Estimated by a model fitted to DFT

Crystal  Functional  Remark  Work of separation [J/m²]
tungsten diphosphide (111)/CuPN2(100) interface  ML-r²SCAN+rVV10  this method failed a lab check: work of separation  2.44
VNi3(001)/nickel subsulfide (10-11) interface  ML-r²SCAN+rVV10  -  3.39
V(110) on Ga2O3(11−20) (corundum structure)  ML-r²SCAN+rVV10  this method failed a lab check: a work of adhesion's change between two substrates  4.25
Ti3InN(111)/magnesium titanate (0001) interface  ML-r²SCAN+rVV10  this method failed a lab check: work of separation  1.99
Pm-3m RbAu(110) on C2/m Ga2O3(100)  ML-r²SCAN+rVV10  -  0.69
Nb5N6(0001)/YCu5(0001) interface  ML-r²SCAN+rVV10  -  2.7
Pm-3m LaPd3(100) on P4/mmm TiAl(110)  ML-r²SCAN+rVV10  -  3.8
In(101) on YB2(10−11) (aluminium diboride structure)  ML-r²SCAN+rVV10  this method has passed no lab check, and failed one on pairs that react  1.87
silver gallium telluride (101)/barium fluoride (110) interface  ML-r²SCAN+rVV10  -  0.24
Cu6Sn5(110)/tetragonal lead titanate (100) interface  ML-r²SCAN+rVV10  this method failed a lab check: work of separation  0.9
β-Co(100)/silicon disulfide (010) interface  ML-r²SCAN+rVV10  this method failed a lab check: work of separation  1.99
Re(0001) on Nb2O5(100) (B-type pentoxide structure)  ML-r²SCAN+rVV10  this method failed a lab check: a work of adhesion's change between two substrates  1.46
cobalt monoboride (001)/nickel(100) interface  ML-r²SCAN+rVV10  -  4.46
tantalum diboride (10-11)/platinum digermanide (010) interface  ML-r²SCAN+rVV10  -  1.97
Zn(0001) on LiNbO3(11−20) (lithium niobate structure)  ML-r²SCAN+rVV10  this method failed a lab check: a work of adhesion's change between two substrates  0.51
zirconium disilicide (010)/SrZnF4(001) interface  ML-r²SCAN+rVV10  this method failed a lab check: work of separation  1.39
Fm-3m ScS(100) on P-3m1 La2O3(01-11)  ML-r²SCAN+rVV10  this method failed a lab check: work of separation  1.09
Pm-3m ScPd3(100) on R-3m Sr3V2O8(0001)  ML-r²SCAN+rVV10  this method failed a lab check: work of separation  1.01
KAgO(101)/barium magnesium niobate (0001) interface  ML-r²SCAN+rVV10  -  0.99
nickel carbide (01-12)/gadolinium aluminate (110) interface  ML-r²SCAN+rVV10  this method failed a lab check: work of separation  1.85
Pa-3 FeS2(100) on Pna21 CdP2(100)  ML-r²SCAN+rVV10  -  1.05
I4/mmm NbGa3(101) on Fm-3m Rh(111)  ML-r²SCAN+rVV10  -  4.29
FeAl3Si2(001)/mercury polonide (110) interface  ML-r²SCAN+rVV10  -  1.95
Pm-3m AuZn(110) on Pa-3 RuTe2(110)  ML-r²SCAN+rVV10  this method failed a lab check: work of separation  1.67
cobalt monoboride (210)/TbMg(110) interface  ML-r²SCAN+rVV10  -  3.2
Sr3SiO(100)/red lead (100) interface  ML-r²SCAN+rVV10  -  1.64
gold(111)/pentatantalum trisilicide (110) interface  ML-r²SCAN+rVV10  -  3.53
P4/mmm MnPd(110) on Fm-3m Cu(100)  ML-r²SCAN+rVV10  -  3.02
SrMg2Bi2(10-11)/samarium oxysulfide (01-11) interface  ML-r²SCAN+rVV10  -  0.64
scandium monoselenide (100)/dicalcium germanide (001) interface  ML-r²SCAN+rVV10  this method failed a lab check: work of separation  0.8
I4/mmm WSi2(101) on Fm-3m Pt(100)  ML-r²SCAN+rVV10  -  4.85
F-43m GaP(110) on Pnma CaSnO3(100)  ML-r²SCAN+rVV10  -  1.51